crystal; space group; functional; resistivity ρ at 300 K [μΩ cm]
Fe3SiGeIr4Pt7; Cm; ML-r2SCAN; 47
TiRh2Te4; C2/m; ML-PBEsol; 103
Pt7Ag2Ac2Ba; I4/mmm; ML-r2SCAN; 26.8
La2V3In; P63/mmc; ML-r2SCAN; 166
SnCuRh2; Fm-3m; ML-r2SCAN; 4.44
SrGaGe; P63/mmc; ML-r2SCAN; 107
AuCaSb; P6_3mc; ML-r2SCAN; 68
Nb2TeSe; Pnma; ML-PBEsol with spin–orbit coupling; 122